Estimates from a network trained on simulations

ML-r2SCAN with HSE06 band edges run on Ti2Pt2SnSi (Pm, monoclinic), Al(Si), in the growth that favours it most (remark: further charges may be stable) finished: formation energy (E_F = E_g/2) = -0.3 eV
ML-r2SCAN+rVV10 with HSE06 band edges run on Rb2AgVSe4 (Fddd, orthorhombic), v(Se), in the growth that favours it most (remark: further charges may be stable) finished: formation energy (E_F = E_g/2) = 2.0 eV
an ML model of the study of a defect (r2SCAN, against HSE06's band edges) run on SrZr4N6 (P2/m, monoclinic), S(N) (remark: further charges may be stable) finished: defect formation energy (DFE) with E_F at the center of the band gap, under defect-favoring growth conditions = 1.3 eV
ML-r2SCAN+rVV10 with HSE06 band edges run on BaCuScTe2Se (Cmcm, orthorhombic), S(Se), in the growth that favours it most (remark: further charges may be stable) finished: formation energy (E_F = E_g/2) = 0.2 eV
ML-r2SCAN with HSE06 band edges run on Dy3O4I (P4/mmm, tetragonal), Ag(i), in the growth that favours it most (remark: further charges may be stable) finished: formation energy (E_F = E_g/2) = 2.3 eV
an ML model of the study of a defect (r2SCAN+rVV10, against HSE06's band edges, with one trapped carrier's self-interaction removed) run on Cd4SeS3 (Pmn21, orthorhombic), In(Cd) (remark: further charges may be stable) finished: defect formation energy (DFE) with E_F at the center of the band gap, under defect-favoring growth conditions = -0.5 eV
ML-r2SCAN with HSE06 band edges run on Na3BN2 (P21/c), O on N's site, in the growth that favours it most (remark: further charges may be stable) finished: formation energy (E_F = E_g/2) = 0.2 eV
ML-r2SCAN with HSE06 band edges run on SrGeTeO6 (P312, trigonal), Cr(Te), in the growth that favours it most (remark: further charges may be stable) finished: formation energy (E_F = E_g/2) = 2.6 eV
ML-r2SCAN with HSE06 band edges run on NaLi5Ce2Zr3S12 (R3), S on Li's site, in the growth that favours it most (remark: further charges may be stable) finished: formation energy (E_F = E_g/2) = 1.4 eV
ML-r2SCAN+rVV10 with HSE06 band edges run on CsYSiS4 (P21, monoclinic), V(Cs), in the growth that favours it most (remark: further charges may be stable) finished: formation energy (E_F = E_g/2) = 0.0 eV
ML-r2SCAN with HSE06 band edges run on Tl2In2Ga2Te9 (P-4), Tl vacancy, in the growth that favours it most (remark: further charges may be stable) finished: formation energy (E_F = E_g/2) = 0.3 eV
an ML model of the study of a defect (r2SCAN, against HSE06's band edges) run on gallium tantalate (GaTaO4) (Pnc2, orthorhombic), Y(Ga) (remark: further charges may be stable) finished: defect formation energy (DFE) with E_F at the center of the band gap, under defect-favoring growth conditions = 1.0 eV